Surrogate-model predictions for known or invented materials (not first-principles results):

ML-DFT-r2SCAN run on amorphous SiO2/HfO2 with an oxide layer of 75% Al and 25% Mo (remark: a learned potential made the glass; this method failed a lab check; the HfO2 is largely crystalline) finished: threshold voltage shift ΔVth = 0.13 V
ML-DFT-r2SCAN run on (Li,Ce)Ox-inserted amorphous SiO2/HfO2 (inserted cations: 75% Li, 25% Ce) (remark: a learned potential made the glass; this method failed a lab check; the HfO2 is largely crystalline) finished: threshold voltage shift ΔVth = -0.84 V
ML-DFT-r2SCAN run on (Be,Ho)Ox-inserted amorphous SiO2/HfO2 (inserted cations: 75% Be, 25% Ho) (remark: a learned potential made the glass; this method failed a lab check; the HfO2 is largely crystalline) finished: threshold voltage shift ΔVth = -0.07 V
ML-DFT-r2SCAN run on amorphous SiO2/HfO2 with an oxide layer of 50% Al and 50% Ba (remark: a learned potential made the glass; this method failed a lab check; the HfO2 is largely crystalline) finished: threshold voltage shift ΔVth = -0.74 V
ML-DFT-r2SCAN run on (Ti,Sc)Ox-inserted amorphous SiO2/HfO2 (inserted cations: 75% Ti, 25% Sc) (remark: a learned potential made the glass; this method failed a lab check; the HfO2 is largely crystalline) finished: threshold voltage shift ΔVth = -0.07 V
ML-DFT-r2SCAN run on (La,Sr)Ox-inserted amorphous SiO2/HfO2 (inserted cations: 75% La, 25% Sr) (remark: a learned potential made the glass; this method failed a lab check; the HfO2 is largely crystalline) finished: threshold voltage shift ΔVth = -0.82 V
ML-DFT-r2SCAN run on (In,Y)Ox-inserted amorphous SiO2/HfO2 (inserted cations: 50% In, 50% Y) (remark: a learned potential made the glass; this method failed a lab check; the HfO2 is largely crystalline) finished: threshold voltage shift ΔVth = -0.26 V
ML-DFT-r2SCAN run on (B,Ho)Ox-inserted amorphous SiO2/HfO2 (inserted cations: 75% B, 25% Ho) (remark: a learned potential made the glass; this method failed a lab check; the HfO2 is largely crystalline) finished: threshold voltage shift ΔVth = -0.21 V
ML-DFT-r2SCAN run on (P,Mg)Ox-inserted amorphous SiO2/HfO2 (inserted cations: 50% P, 50% Mg) (remark: a learned potential made the glass; this method failed a lab check; the HfO2 is largely crystalline) finished: threshold voltage shift ΔVth = -0.33 V
ML-DFT-r2SCAN run on a-SiO2/a-HfO2 (oxide layer: 50% Sr + 50% Zr, 3.6×10¹⁴ cations/cm²) (remark: a learned potential made the glass; this method failed a lab check; the HfO2 is largely crystalline) finished: threshold voltage shift ΔVth = -0.69 V
ML-DFT-r2SCAN run on amorphous SiO2/HfO2 with an oxide layer of 75% Lu and 25% Ga (remark: a learned potential made the glass; this method failed a lab check; the HfO2 is largely crystalline) finished: threshold voltage shift ΔVth = -0.17 V
ML-DFT-r2SCAN run on (Ba,Sr)Ox-inserted amorphous SiO2/HfO2 (inserted cations: 50% Ba, 50% Sr) (remark: a learned potential made the glass; this method failed a lab check; the HfO2 is largely crystalline) finished: threshold voltage shift ΔVth = -1.29 V
ML-DFT-r2SCAN run on (Ho,W)Ox-inserted amorphous SiO2/HfO2 (inserted cations: 50% Ho, 50% W) (remark: a learned potential made the glass; this method failed a lab check; the HfO2 is largely crystalline) finished: threshold voltage shift ΔVth = -0.19 V
ML-DFT-r2SCAN run on a-SiO2/a-HfO2 (oxide layer: 50% Sc + 50% Zr, 10.9×10¹⁴ cations/cm²) (remark: a learned potential made the glass; this method failed a lab check; the HfO2 is largely crystalline) finished: threshold voltage shift ΔVth = -0.09 V
ML-DFT-r2SCAN run on (In,Ra)Ox-inserted amorphous SiO2/HfO2 (inserted cations: 50% In, 50% Ra) (remark: a learned potential made the glass; this method failed a lab check; the HfO2 is largely crystalline) finished: threshold voltage shift ΔVth = -0.83 V
ML-DFT-r2SCAN run on amorphous SiO2/HfO2 with an oxide layer of 75% Mo and 25% V (remark: a learned potential made the glass; this method failed a lab check; the HfO2 is largely crystalline) finished: threshold voltage shift ΔVth = -0.24 V